Estimates, from a fitted model

Columns: ML-estimated a-axis length [Å]; ML-estimated shear modulus [GPa]; ML-estimated melting point [K]; ML-estimated Debye temperature Θ_D [K]; ML-estimated formation enthalpy [eV/atom]
TbBi₂S₄Cl (P4/mmm): 4.205 26.3 1300 220 -1.1
YbAu₄.₅₃Al₈Si₀.₄₇ (P4/mmm): 7.16 45.6 1300 289 -0.46
Ba₈Re₂Te₃O₂₄ (R3̄m): 6.69 39.7 1600 311 -2.4
Al0.0033VFe0.3267Se2 (P-3m1): 5.658 33.7 1300 253 -0.79
GeTl₃SbTe₇ (P3̄m1): 8.10 10.9 690 131 -0.18
N₃.₃₈Sb₀.₆₂ (Pm3̄n): 8.41 9.8 400 207 0.77
Mg₄.₄Ni₁₆Ge₈.₆ (Fm3̄m): 8.51 51 1300 335 -0.38
SrSm2S2 (I41/amd): 4.875 33.5 2100 257 -1.9